Machine-learning estimates, not calculations

Compound, System, Functional, Pair binding energy for neutral pair from neutral constituents (energy cost of separating the pair) [eV]
monoclinic HfO2, P_{Hf}–Sn_{Hf}, surrogate HSE06, 0.21